Estimates for ideal, clean interfaces

We ran estimated r2SCAN+rVV10 on the tetragonal NiSi3P4(102)/cubic Lu2Ti2O7(110) interface and found that its work of separation per unit area is 0.63 J m-2. We ran estimated r2SCAN+rVV10 on the cubic PtAl(111)/orthorhombic Nb2B3(010) interface and found that its work of separation per unit area is 4.63 J m-2. When R-3m RbTbSe2(0001) on P63/mmc MoS2(0001) is calculated with estimated r2SCAN+rVV10, the work of separation per unit area is 0.29 J m-2. We ran estimated r2SCAN+rVV10 on the hexagonal Hf(10-10)/monoclinic MgWO4(010) interface (remark: this method failed a lab check: work of separation) and found that its work of separation per unit area is 2.25 J m-2.